Surrogate-model predictions for possibly hypothetical materials (not simulated directly).

At the ML-r2SCAN+rVV10 level, TaS3(10-1) grown on CaHBr(001) shows an interface dipole of 0.07 eV. According to ML-r2SCAN+rVV10, Mo3B2(100) grown on Ag2O(110) has an interface dipole of -0.11 eV. According to ML-r2SCAN+rVV10, I4/mmm OsAl2(001) on P63mc AlN(10-10) has an interface dipole of -0.22 eV. At the ML-r2SCAN+rVV10 level, hexagonal BN(0001) grown on InAs(111)A shows an interface dipole of -0.41 eV. According to ML-r2SCAN+rVV10, P-3m1 La2O2S(0001) on Fm-3m ThO2(111) has an interface dipole of -0.41 eV. According to ML-r2SCAN+rVV10, KZnF3(100) grown on ZnTe(100) has an interface dipole of -0.26 eV. According to ML-r2SCAN+rVV10, CoB(110) grown on rhombohedral GeTe(11-20) has an interface dipole of 0.59 eV. According to ML-r2SCAN+rVV10, I4/mmm La2O2Te(103) on P-3c1 Mg4Nb2O9(0001) has an interface dipole of 0.84 eV. According to ML-r2SCAN+rVV10, CoAl(110) grown on tetragonal PbTiO3(100) has an interface dipole of 1.09 eV. According to ML-r2SCAN+rVV10, Cu2ZnSiS4(010) grown on CaF2(110) has an interface dipole of 1.02 eV. At the ML-r2SCAN+rVV10 level, ZnSnF6(01-12) grown on Mg2NF(001), fit 2 shows an interface dipole of 2.13 eV. According to ML-r2SCAN+rVV10, Fm-3m CaS(100) on Fm-3m Na2ZrI6(111) has an interface dipole of -0.21 eV. According to ML-r2SCAN+rVV10, Fm-3m CaO(100) on F-43m YPtSb(100) has an interface dipole of -2.02 eV. According to ML-r2SCAN+rVV10, hexagonal C(0001) grown on Si2CN4(100) has an interface dipole of -0.44 eV. According to ML-r2SCAN+rVV10, PdS(101) grown on KAs(001) has an interface dipole of 3.53 eV. According to ML-r2SCAN+rVV10, F-43m BP(110) on R-3m Bi2GeTe4(0001) has an interface dipole of 0.55 eV. According to ML-r2SCAN+rVV10, Cmcm TiSi2(021) on P21/c Ba2TiO4(10-1) has an interface dipole of 2.54 eV. At the ML-r2SCAN+rVV10 level, Pt(111) grown on InN(10-10) shows an interface dipole of 1.01 eV. At the ML-r2SCAN+rVV10 level, F-43m CuBr(110) on P-3m1 CaZn2P2(0001) shows an interface dipole of 0.51 eV. At the ML-r2SCAN+rVV10 level, P63/mmc MnTe(10-12) on P21/c As2Se3(010), fit 2 shows an interface dipole of 0.16 eV. At the ML-r2SCAN+rVV10 level, TbNiSb(110) grown on GeS(100) shows an interface dipole of -0.61 eV. At the ML-r2SCAN+rVV10 level, Pnma Co2Si(001) on R-3c GaF3(01-12) shows an interface dipole of -2.57 eV. At the ML-r2SCAN+rVV10 level, PbTe(100) grown on Ga2Te5(101) shows an interface dipole of -0.43 eV. According to ML-r2SCAN+rVV10, Pm-3m LaPd3(110) on Fm-3m ThO2(111) has an interface dipole of 0.51 eV.